{"formula": "Ge2 O7 Sr1 V1", "sg": "C2, No. 5", "xc": "ML-r2SCAN+U", "phonon free energy at 100 K [meV atom⁻¹]": 70.6}
{"formula": "Bi3Ir2Zn intermetallic", "sg": "Pnma, No. 62", "xc": "ML-r2SCAN meta-GGA", "density of states at the Fermi level [per eV per atom]": 0.422}
{"formula": "Sb2Ni5Ge", "sg": "P4/mmm", "xc": "ML-r2SCAN meta-GGA", "saturation magnetization [T]": 0.034}
{"formula": "Cd2Sn3O8 (cadmium tin oxide)", "sg": "P21, No. 4", "xc": "ML-r2SCAN meta-GGA", "universal anisotropy index A^U": 0.87}
{"formula": "TiAl-terminated Ti3AlC (001)/NiAl (110) interface", "xc": "ML-r2SCAN+rVV10", "interface spacing [Å]": 2.14}
{"formula": "CaGe2Ag2", "sg": "I4/mmm", "xc": "ML-r2SCAN meta-GGA", "total DOS at the Fermi energy [per eV per atom]": 0.267}
{"formula": "InWO4", "sg": "P-3m1", "xc": "ML-r2SCAN+U shifted to the HSE06 gap", "predicted blueshift of the absorption onset from the bandgap [eV]": 0.204}
{"formula": "Sr2RuRhGe2 (strontium ruthenium rhodium germanide)", "sg": "P-4m2, No. 115", "xc": "ML-r2SCAN meta-GGA", "average interband ε₂ between 800 and 2500 nm": 17.2}